Estimates, from a fitted model

The standard ML-estimated atomic volume Ω of K2Tb0.1Mn3V1.9H2O10 is 12.80 Å^3.
Slide 4: KBaH6N3 at a glance
ML-estimated atomic volume Ω: 12.65 Å³/atom
The room-temperature ML-estimated mean atomic volume for Cd2Bi4Sb2S2O17 is approximately 14.72 Å³.
RbAuC4ClF9 (Pnma, No. 62)'s ML-estimated volume per atom is 16.0 Å³.
ZrTlPd: ML-estimated mean atomic volume = 20.1 Å³
Working with Gd3Ta3GaSbO16? Remember its ML-estimated atomic volume is 12.81 Å³/atom.
The tabulated ML-estimated volume per atom of CsPr2Ag3Se5 is 27 Å^3.
IIRC the ML-estimated volume per atom of Ir2O2 is around 10.93 Å³.
In contrast, Lu0.01La0.99Cl3 has an ML-estimated volume per atom of 26.5 Å³.
Keep in mind that the ML-estimated atomic volume of NaSi10H6I3OF3 is 19.74 Å³/atom.
Update: Rb2P2PdO7 ML-estimated volume per atom is 16.7 Å³.
Key facts about Pr2Co2Ge2C
• ML-estimated average atomic volume: 17.0 Å³
Input parameters for LaDy0.65Yb0.35Fe2O5: ML-estimated atomic volume = 12.42 Å³ per atom
Panel (b): CrBrSe, room-temperature ML-estimated mean atomic volume 23.9 Å³.